Properties predicted by machine learning for possibly hypothetical materials (not calculations):

With an ML model of a dielectric-dependent hybrid+SOC, we obtain for the LaScO3/LaSc0.75Al0.25O3 interface on a (001) NaNbO3 substrate (remark: this method failed a lab check) an electron barrier from LaScO3 into LaAl0.25Sc0.75O3 of 0.04 eV.

With ML-HSE, we obtain for KNa3EuZnSb2 (Pm, no. 6) an estimated energy band gap of 0.68 eV.